Estimated by a model fitted to DFT

ML-estimated r²SCAN+rVV10 predicts that P63/mmc Hf3Al3C5(0001) on P-3m1 SrMg2N2(0001) (remark: this method failed a lab check: work of separation) has a work of interfacial separation of 1.3 J/m2.
ML-estimated r²SCAN+rVV10 gives Fm-3m HoS(100) on I41/a AgTcO4(001) (remark: this method failed a lab check: work of separation) a work of interfacial separation of 2.2 J/m2.
ML-estimated r²SCAN+rVV10 gives Ir3Si (101) (I4/mcm) on Sr2PdO3 (001) (Immm) (remark: this method failed a lab check: work of separation) a work of interfacial separation of 0.9 J/m2.
ML-estimated r²SCAN+rVV10 gives Pmmn Cu3Al(001) on P4/nmm PrOCl(001) (remark: this method failed a lab check: work of separation) a work of interfacial separation of 0.5 J/m2.
ML-estimated r²SCAN+rVV10 predicts that Ra (100) (Im-3m) on KF (100) (Fm-3m) (remark: this method failed a lab check: work of separation) has a work of interfacial separation of 0.3 J/m2.
ML-estimated r²SCAN+rVV10 predicts that Au(001) on Si-ended Mo3Si(110) (A15 structure) (remark: this method has passed no lab check, and failed one on pairs that react) has a work of separation (WoS) of 2.6 J/m2.
ML-estimated r²SCAN+rVV10 predicts that ScS (100) (Fm-3m) on Rh2O3 (100) (Pbcn) (remark: this method failed a lab check: work of separation) has a work of interfacial separation of 3.1 J/m2.
ML-estimated r²SCAN+rVV10 gives TmAu (100) (Pm-3m) on Hf3Si2 (100) (P4/mbm) a work of interfacial separation of 3.5 J/m2.
ML-estimated r²SCAN+rVV10 predicts that Sr2Ru3O10 (100) (C2/m) on Au2O3 (100) (Fdd2) (remark: this method failed a lab check: work of separation) has a work of interfacial separation of 1.4 J/m2.
ML-estimated r²SCAN+rVV10 predicts that K(110) on Zr-ended SrZrO3(010) (orthorhombic perovskite structure) (remark: this method failed a lab check: a work of adhesion's change between two substrates) has a work of separation (WoS) of 0.6 J/m2.
ML-estimated r²SCAN+rVV10 gives TiO (001) (C2/m) on YH2 (110) (Fm-3m) a work of interfacial separation of 2 J/m2.
ML-estimated r²SCAN+rVV10 gives Zr2InN (0001) (P63/mmc) on TiAlN2 (001) (P4/mmm) [rock salt (100)] a work of interfacial separation of 3.2 J/m2.